None of the values below was calculated or measured; each is a machine-learned estimate of what the named method would yield. Some random noise has been added.

Using surrogate HSE, we find that the binding energy for neutral pair from neutral constituents (energy cost of separating the pair) for an interstitial Zr atom paired with Cd at the Ge position in rutile GeO₂ is 5.87 eV.
In the case of the Au interstitial paired with Y at a substitutional site in diamond-cubic Ge, the binding energy (positive if they attract) (between neutral defects) from surrogate HSE is 2.2 eV.
Surrogate r²SCAN interfacial dopant segregation energy for an interstitial boron atom located at the silicon(110)/niobium digermanide boundary (remark: an idealized interface): about -3.82 eV.
Going by surrogate HSE, the binding energy of the added interstitial for a single zirconium interstitial added to a vacancy decorated with four N on adjacent substitutional sites in diamond cubic Si (Fd-3m) (remark: all defects neutral) should be 1.2 eV.
For the Ti–H complex (Ti_Ge–H_i) in α-germanium, the surrogate HSE binding energy of the complex (neutral pair from neutral constituents, positive = bound) is 1.3 eV.
